Values estimated by a neural network for known or invented materials (not calculations)

## Cd₄TeSe₂S (Fmm2, orthorhombic)
ML-r2SCAN+rVV10 results
hole eff. mass: 0.63 m_e

## CaLu4Cu5O12 (P21/m)
ML-DFT (r2SCAN) results
hole eff. mass: 1.75 m_e

## Bi₂MgMnO₆ (P2₁/c, monoclinic)
ML-DFT (r2SCAN) results
hole eff. mass: 1.92 m_e

## Ba₈Mn₁₀Pd₃O₃₁ (P1̄, triclinic)
ML-r2SCAN+U results
hole eff. mass: 13.8 m_e

## MgGaAlO₄ (P4₁22, tetragonal)
ML-DFT (r2SCAN) results
hole eff. mass: 2.89 m_e

## NiCr₂O₇ (P2₁, monoclinic)
ML-r2SCAN+U results
hole eff. mass: 10.1 m_e

## BeH₃₁C₂₄N₃O₉ (Pmc2₁, orthorhombic)
ML-r2SCAN+rVV10 results
hole eff. mass: 8.2 m_e

## BiVSiO₆ (P2₁/c, monoclinic)
ML-r2SCAN+rVV10 results
hole eff. mass: 2.02 m_e

## Rb₆LaH₂Br₂F₅ (C2/m, monoclinic)
ML-r2SCAN+rVV10 results
hole eff. mass: 16.2 m_e

## Sr₉Nb₂(N₃)N₉ (P1̄, triclinic)
ML-DFT (r2SCAN) results
hole eff. mass: 10.2 m_e

## LiSr₄Si₄N₈F (P4nc, tetragonal)
ML-DFT (r2SCAN) results
hole eff. mass: 1.13 m_e

## InPO₄ (Pbcn, orthorhombic)
ML-r2SCAN+rVV10, averaged at 300 K results
direction-averaged hole mass: 3.6 m_e

## S₆H₁₄ClNO₃Zn (P1̄, triclinic)
ML-r2SCAN+rVV10 results
hole eff. mass: 8.7 m_e

## K12Y3Sc9Sn4S32 (P21)
ML-r2SCAN+rVV10 results
hole eff. mass: 1.97 m_e

## NiP2F12 (P-1)
ML-r2SCAN+U+rVV10 results
hole eff. mass: 23.2 m_e

## Rb₂MnBr₄F₂ (I4/mmm, tetragonal)
ML-r2SCAN+U+rVV10 results
hole eff. mass: 1.09 m_e